Pd3Pt (I4/mmm), (112) surface
functional: ML-r²SCAN
γ_surf: 1.62 J m-2

YScRh4 (F-43m)
functional: ML-r²SCAN
modulus of rigidity: 70 GPa

amorphous aluminum silicon oxide (Al0.63Si0.37O1.685)
functional: an ML model of a learned potential
dens.: 2.62 g/cm3

TaV5Rh2 (P-4m2)
functional: ML-r²SCAN
K0: 235 GPa

orthorhombic FeP2(010)/orthorhombic Cs2P3(111) stack
functional: ML-r2SCAN+rVV10 with HSE06 band edges
barrier height for holes going from FeP2 to Cs2P3: -0.99 eV

Ta2Pd3Se8 (Pbam)
functional: ML-HSE06
high-frequency relative permittivity: 11.3

ScGa3O4 (Imm2)
functional: ML-r2SCAN+rVV10
effective mass (holes): 0.83 m0

a-Mg0.7Fe0.3O1.15 gate dielectric on GaN
functional: ML-r2SCAN with hybrid band edges
remark: a learned potential made the glass; this method failed a lab check
electron barrier height: 1.14 eV

Np3Mo5I3Br7Cl4 (P21/m)
functional: ML-rev-vdW-DF2
estimated band gap Eg: 0.10 eV

Li3Y3ZrS8 (R-3m)
functional: ML-r²SCAN
effective mass (holes): 1.02 m0

Si4CS6 (C2/m), at 300 K
functional: ML-r2SCAN+rVV10
phonon thermal conductivity of the isotopically pure crystal: 11.2 W/m-K

BeAl2SiP4 (I-4)
functional: ML-r²SCAN
me*: 0.34 m0

AlSb–AlxGa1−xSb (x = 0.0625) heterointerface, (001) orientation, at the in-plane lattice constant of InP
functional: ML-HSE06 with spin–orbit coupling
remark: this method failed a lab check
barrier height for electrons going from AlSb to Al0.0625Ga0.9375Sb: 0.05 eV

CuGa2 contact to AlGaN2(0001)
functional: ML-r²SCAN
energy per unit interface area: 0.97 J m-2

amorphous Se-S-Ge (18 at.% S and 15 at.% Ge, balance Se)
functional: ML-r2SCAN+rVV10
remark: a learned potential made the glass
dens.: 3.80 g/cm3

Sc14Zn2SbAs3S9 (0001) (R-3m)
functional: ML-r2SCAN+rVV10
workfunction: 4.64 eV